Estimates from a network trained on simulations for materials that may not exist (not first-principles results):

[ML-r2SCAN+rVV10] MgRb2I4 in P2_1/m: estimated fundamental gap including spin–orbit effects = 3.88 eV